* NaNd(SO4)2 (P-1, No. 2): ML-DFT-r2SCAN electronic polarisability 13.2 Å³ per formula unit